# A fitted model's guesses for known or invented materials (not first-principles results)

SrTa7Be3PbO23 (Cm) / ML-DFT (r2SCAN) / elastic shear modulus 89 GPa
In0.6875Ga0.3125As/InAs on InP(110) / ML-HSE06+SOC (remark: this method failed a lab check) / band offset CBM(InAs) − CBM(In0.6875Ga0.3125As) -0.03 eV
K2PbTeO6 (R3) / ML-r2SCANh / static dielectric constant ε0 8.5
Ga4SnSe7 (Pc) / ML-r2SCAN and r2SCAN+rVV10 / optical dielectric constant 6.85
Li3BiO3 (R-3), Li antisite on the Bi site, under the most favorable growth conditions for the defect / ML-r2SCAN with HSE06 band edges (remark: further charges may be stable) / formation energy (EF = Eg/2) 0.94 eV
Li2BeSiS4 (Pc) / ML-hybrid DFT (HSE06) / optical dielectric constant 4.20
Tl2Ir5Ga4 (Fmmm) / ML-DFT (r2SCAN) / formation energy per atom -0.22 eV atom⁻¹
PbGeO4 (I-4) / ML-DFT (r2SCAN) / elastic shear modulus 8.1 GPa
Hf7Sc3N9 (P2/m) / ML-DFT (r2SCAN) / estimated E_gap 0.00 eV
C7H7BrP2O (P-1) / ML-r2SCAN+rVV10 / hole effective mass 6.3 m0
Sc3Ag4In2 (Cccm), (132) surface / ML-r2SCAN+rVV10 / surface energy 1.36 J/m²
Sc3Pt on amorphous HfO2 / ML-DFT (r2SCAN) (remark: a learned potential made the glass; this method failed a lab check) / eWF 3.34 eV
lithium aluminum telluride (LiAlTe2) (I-42d), Al antisite on the Li site, under the most favorable growth conditions for the defect / ML-r2SCAN+rVV10 with HSE06 band edges (remark: further charges may be stable) / formation energy (EF = Eg/2) 1.25 eV
K(110) bonded to corundum-structured Al2O3(0001) / ML-r2SCAN+rVV10 with HSE06 band edges / n-type SBH 2.90 eV
c-BN(110) contacted by LaGa2 / ML-r2SCAN with HSE06 band edges (remark: this method failed a lab check) / n-type SBH 2.26 eV
Er2CdTe4 (Fd-3m), Pt interstitial / an ML model of the study of a defect (r2SCAN+rVV10, against HSE06's band edges) (remark: further charges may be stable) / defect formation enthalpy at mid-gap EF under the growth conditions most favourable to the defect 1.57 eV
Si0.7B0.3O1.85–InP interface / ML-r2SCAN with hybrid band edges (remark: a learned potential made the glass; this method failed a lab check) / band offset CBM(Si0.7B0.3O1.85) − CBM(InP) 4.71 eV
Zr2HoB2 (P-6m2) / ML-DFT (r2SCAN) / bulk modulus B0 110 GPa
monolayer MoS2 supported on AuIn2(111) / ML-r2SCAN+rVV10 / work per unit area to rigidly separate the interface 0.47 J/m²
LaInO3–Bi0.5La0.5ScO3 heterointerface, (001) orientation, at the in-plane lattice constant of BiYO3 / an ML model of a dielectric-dependent hybrid+SOC (remark: this method failed a lab check) / band offset VBM(LaInO3) − VBM(La0.5Bi0.5ScO3) -0.42 eV
Si3Ge5As (Ima2) / ML-DFT (r2SCAN) / formation energy per atom 0.06 eV atom⁻¹
hafnium diselenide (HfSe2) (P1), F dopant on a Se site, under the most favorable growth conditions for the defect / ML-r2SCAN+rVV10 with HSE06 band edges (remark: further charges may be stable) / formation energy (EF = Eg/2) 0.53 eV
CaBi2O4 (Pnma) / ML-r2SCAN+U and HSE06 / static dielectric constant ε0 31.4
SiO2–Y2O3–Al2O3 glass (68.4 mol% SiO2, 25 mol% Y2O3, 6.6 mol% Al2O3) / ML-DFT (r2SCAN) (remark: a learned potential made the glass) / formation energy per atom (ΔEf) -3.28 eV atom⁻¹